MoRh3 [Pm-3m], (211) surface / ML-r²SCAN / work function φ: 4.58 eV
tetragonal SrRu<sub>2</sub>SiP(101) slab [No. 107] / ML-r²SCAN+rVV10 / work function φ: 4.40 eV
Y4ScN3 [P63/mmc], (21-30) surface / ML-r²SCAN / work function φ: 2.71 eV
tetragonal La<sub>2</sub>UTc<sub>2</sub>(221) slab [No. 127] / ML-r²SCAN+rVV10 / work function φ: 3.03 eV
hexagonal ordered SrGa<sub>0.5</sub>Al<sub>0.5</sub>(21-30) slab [No. 194] / ML-r²SCAN / work function φ: 2.75 eV
monoclinic ScIrCuSi<sub>2</sub>(20-1) slab [No. 5] / ML-r²SCAN / work function φ: 3.98 eV
CsNb3Bi5 [P6/mmm], (0001) surface / ML-r²SCAN+rVV10 / work function φ: 2.42 eV
monoclinic V<sub>2</sub>Ga<sub>2</sub>Al<sub>7</sub>(310) slab [No. 12] / ML-r²SCAN / work function φ: 4.26 eV
tetragonal Fe<sub>8</sub>NiPd<sub>3</sub>(110) slab [No. 123] / ML-r²SCAN / work function φ: 4.64 eV
HfMoN2 [P63/mmc], (10-12) surface / ML-r²SCAN / work function φ: 3.77 eV
rhombohedral Y<sub>2</sub>Ru<sub>3</sub>Si(0001) slab [No. 166] / ML-r²SCAN / work function φ: 2.81 eV
Li2Sc9Tl2Au5 [Pmma], (012) surface / ML-r²SCAN / work function φ: 3.39 eV
orthorhombic Ba<sub>4</sub>InSn<sub>3</sub>(010) slab [No. 25] / ML-r²SCAN / work function φ: 1.91 eV
monoclinic Zn<sub>5</sub>Ga(111) slab [No. 12] / ML-r²SCAN / work function φ: 4.18 eV
Ti6PdIr [Pm-3], (221) surface / ML-r²SCAN / work function φ: 3.56 eV
orthorhombic Ba<sub>5</sub>Bi<sub>3</sub>O(100) slab [No. 62] / ML-r²SCAN+rVV10 / work function φ: 2.30 eV